Estimates for ideal, clean interfaces

| Compound | Functional | Ideal work of separation [J/m^2] |
|---|---|---|
| Hf (0001) (P6_3/mmc) with a TaP (101) (I4_1md) overlayer | ML-estimated r²SCAN+rVV10 | 4.2 |